ML estimates for real and hypothetical materials.

## R-3m Sr2NI(10-14) on F-43m ZnSe(110)
ML-r2SCAN+rVV10 results
remark: this method failed a lab check
work of separation: 0.62 J/m²